Estimates, from a fitted model

Each compound, then its ML-estimated total thermal conductivity [W/(m K)]
SiPb<sub>3</sub>O<sub>8</sub> = 6.5
NbCu<sub>3</sub>Se<sub>0.11</sub>S<sub>3.89</sub> (P-43m) = 3.75
SiGeS3 = 2.61
Ca<sub>1.008</sub>Mg<sub>0.8856</sub>Co<sub>0.0984</sub>Fe<sub>0.005</sub>Mn<sub>0.003</sub>C<sub>2</sub>O<sub>6</sub> = 5.0
ytterbium niobium oxide Yb<sub>3</sub>NbO<sub>7</sub> = 1.59
cesium lanthanum fluoride Cs<sub>3</sub>LaF<sub>6</sub> = 0.89
Al<sub>2</sub>RbI<sub>3</sub>Cl<sub>12</sub> = 0.64
lithium yttrium dysprosium fluoride LiY<sub>0.53</sub>Dy<sub>0.47</sub>F<sub>4</sub> (I4<sub>1</sub>/a) = 4.07
CeOBiSe<sub>2</sub> = 0.82
lanthanum iridium oxide La<sub>2</sub>Ir<sub>2</sub>O<sub>7</sub> = 3.16
lanthanum zinc oxide La<sub>4</sub>Zn<sub>3</sub>O<sub>8</sub> = 2.40
cesium gold sulfide CsAuS<sub>5</sub> = 0.91
KGd(SO4)2 (C2/c) = 2.73
BaH<sub>4</sub>Te<sub>0.75</sub>S<sub>0.25</sub>O<sub>6</sub> = 1.01
magnesium arsenide MgAs<sub>2</sub> = 3.98
Bi<sub>2</sub>Cs<sub>3</sub>Br<sub>6</sub>F<sub>3</sub> = 0.243